Machine-learning estimates, not calculations

compound, space group, case, theory, result
monoclinic HfO2, -, complex formed by Hf-site Zr and Hf-site B, ML-estimated HSE06 hybrid DFT, binding energy for (B_Hf-Zr_Hf)³⁻ formed from B_Hf³⁻ + Zr_Hf⁰ (isolated defects minus complex) 0.13 eV
wurtzite AlN, P6_3mc, complex formed by Al-site Sr and N-site As, ML-predicted HSE06 hybrid DFT, binding energy for neutral defects (isolated defects minus complex) 1.01 eV
diamond cubic Si, -, complex formed by a Cr interstitial and As at a substitutional site, ML-HSE06 hybrid DFT, binding energy for neutral defects (isolated defects minus complex) 0.16 eV
HfZrO4, Pc, "Al on Zr's site next to a vacancy of Zr, an ordered alloy", estimated HSE06 hybrid DFT, binding energy for (Al_Zr-V_Zr)⁰ formed from Al_Zr⁰ + V_Zr⁰ (isolated defects minus complex) 1.13 eV
3C-SiC, F-43m, K on C's site next to S on Si's site, ML-estimated HSE06 hybrid DFT, binding energy for (K_C-S_Si)⁰ formed from K_C⁻ + S_Si⁺ (isolated defects minus complex) 2.9 eV